Estimates, from a fitted model

For each compound: ML-estimated bulk modulus B [gigapascals]; ML-estimated thermal conductivity [W/mK]
FeDyO4 | 150 4.0
InZrHfC | 140 33
monoclinic Au3Cr4 [#8] | 130 18
CrAl1.84C0.16Sb2 | 62 3.2
orthorhombic SrNaF3 [#62] | 55 2.2
SPtIn | 120 5.0
NiEu | 43 15
TeOs2 | 130 13
Nb2InP | 150 19
FeAs3O9 | 64 5.2
Ge0.9Si0.1O2 | 63 8
PbS2 | 56 1.5
SrSb | 38 1.8
MoC | 350 130
Ce0.6La0.4B6.2 | 180 45
Fe2Be3Ge6O18 | 130 5.8